Rough figures, taken from calculations and perturbed at random

approximate HSE06 gives the F_O-Zr_Sc complex in bixbyite Sc2O3 a location of ε(0/-1) above the valence band edge of 5.85 eV. approximate HSE06 predicts that C on O's site next to Zr on Hf's site in HfO2 [Pca21] has a thermodynamic +1/-2 level above the valence band of 2.89 eV.